Values estimated by a neural network for real and hypothetical materials.

According to ML-DFT-r2SCAN, olivine Li2ZnCl4 has a maximum phonon frequency of 368 1/cm.

According to ML-DFT-r2SCAN, SrAu3Bi3 (P6_3/m) has a maximum phonon frequency of 139 1/cm.